Machine-learning estimates, not calculations

a film of TiB2 (10-12) [P6/mmm] on PbS (100) [Fm-3m] was studied in estimated r²SCAN+rVV10 (remark: this method failed a lab check: work of separation), where its work of separation equals 2.52 J/m².
Im-3m Cr(100) on I-42m Cu2CdGeTe4(110) was studied in estimated r²SCAN+rVV10 (remark: this method failed a lab check: work of separation), where its work of separation equals 1.93 J/m².
a film of Pt3Te4 (0001) [R-3m] on Ba3SnO (111) [Pm-3m] was studied in estimated r²SCAN+rVV10, where its work of separation equals 1.35 J/m².
a film of Fe3Si (111) [Fm-3m] on FeNi3 (110) [Pm-3m] was studied in estimated r²SCAN+rVV10, where its work of separation equals 5.38 J/m².
Within estimated r²SCAN+rVV10, Immm CsO(010) on I4/mcm BaTe2(100) is found to have a work of separation of 0.68 J/m².
a film of YSi (001) [Cmcm] on SrSe (100) [Fm-3m] was studied in estimated r²SCAN+rVV10 (remark: this method failed a lab check: work of separation), where its work of separation equals 0.69 J/m².
Within estimated r²SCAN+rVV10, P-6m2 NbN(10-12) on P63/mmc Hf3Al3C5(0001) is found to have a work of separation of 3.08 J/m².
Within estimated r²SCAN+rVV10, a film of Ta (110) [Im-3m] on MgCN2 (01-12) [R-3m] (remark: this method failed a lab check: work of separation) is found to have a work of separation of 1.09 J/m².
Within estimated r²SCAN+rVV10, R-3m PtCoO2(0001) on P4/nmm TmOI(001) (remark: this method failed a lab check: work of separation) is found to have a work of separation of 1.37 J/m².
a film of Cu3TaSe4 (110) [P-43m] on ZrMo2O8 (001) [C2/c] was studied in estimated r²SCAN+rVV10, where its work of separation equals 0.48 J/m².
I4/mcm Co2B(110) on Pm-3m NbO(100) was studied in estimated r²SCAN+rVV10, where its work of separation equals 4.56 J/m².
Within estimated r²SCAN+rVV10, Fm-3m ThSe(100) on P63/mmc Be(0001) is found to have a work of separation of 1.93 J/m².
Within estimated r²SCAN+rVV10, the Pt (001)/zinc blende-structured SiC (110) interface (remark: this method failed its lab check) is found to have a work of separation of 3.95 J/m².
a film of AlInP2 (100) [P-4m2] [zincblende (110)] on CoAl2O4 (110) [Fd-3m] was studied in estimated r²SCAN+rVV10, where its work of separation equals 1.82 J/m².
a film of Ir (110) [Fm-3m] on V3Ge (110) [Pm-3n] was studied in estimated r²SCAN+rVV10, where its work of separation equals 7.6 J/m².
Fm-3m Rh(111) on Fm-3m LiBr(100) was studied in estimated r²SCAN+rVV10 (remark: this method failed a lab check: work of separation), where its work of separation equals 0.65 J/m².
Within estimated r²SCAN+rVV10, I41md TaP(001) on P21/c ZrO2(11-1) (remark: this method failed a lab check: work of separation) is found to have a work of separation of 2.58 J/m².
a film of In (001) [I4/mmm] on NdTe (100) [Fm-3m] was studied in estimated r²SCAN+rVV10, where its work of separation equals 1 J/m².
Within estimated r²SCAN+rVV10, a film of K (110) [Im-3m] on Mo (111) [Im-3m] is found to have a work of separation of 1.06 J/m².
Within estimated r²SCAN+rVV10, a film of NbP (103) [I41md] on NbB (111) [Cmcm] is found to have a work of separation of 3.56 J/m².
a film of CaSe (100) [Fm-3m] on ZnTiO3 (10-14) [R-3] was studied in estimated r²SCAN+rVV10, where its work of separation equals 0.77 J/m².
Within estimated r²SCAN+rVV10, a film of Si (111) [Fd-3m] on SnS2 (0001) [P-3m1] is found to have a work of separation of 1.35 J/m².
Within estimated r²SCAN+rVV10, a film of Th2N2Te (103) [I4/mmm] on Mg3Sb2 (0001) [P-3m1] is found to have a work of separation of 1.12 J/m².
a film of Sc3InN (110) [Pm-3m] on IrO2 (110) [P42/mnm] was studied in estimated r²SCAN+rVV10, where its work of separation equals 4.54 J/m².
Within estimated r²SCAN+rVV10, Pm-3m TmIn3(100) on Fm-3m LiF(100) (remark: this method failed a lab check: work of separation) is found to have a work of separation of 0.47 J/m².
Within estimated r²SCAN+rVV10, a film of Ir4Si5 (10-1) [P21/m] on Nb6C5 (110) [C2/m] is found to have a work of separation of 3.51 J/m².
Within estimated r²SCAN+rVV10, a film of Pt2Ge (10-10) [P-62m] on BaPd (010) [Cmcm] is found to have a work of separation of 1.91 J/m².
Within estimated r²SCAN+rVV10, a film of Y5Si3 (0001) [P63/mcm] on HfB2 (0001) [P6/mmm] is found to have a work of separation of 3.7 J/m².
Imma BaAg2(011) on P-4m2 CdZnTe2(100) [zincblende (110)] was studied in estimated r²SCAN+rVV10 (remark: this method failed a lab check: work of separation), where its work of separation equals 0.82 J/m².
a film of ThRh3 (100) [Pm-3m] on Ag (110) [Fm-3m] was studied in estimated r²SCAN+rVV10, where its work of separation equals 2.52 J/m².
Within estimated r²SCAN+rVV10, a film of Ti3AlC (100) [Pm-3m] on TaN (10-10) [P-62m] is found to have a work of separation of 3.99 J/m².
a film of Pt (100) [Fm-3m] on K2MgH4 (001) [I4/mmm] was studied in estimated r²SCAN+rVV10 (remark: this method failed a lab check: work of separation), where its work of separation equals 1.55 J/m².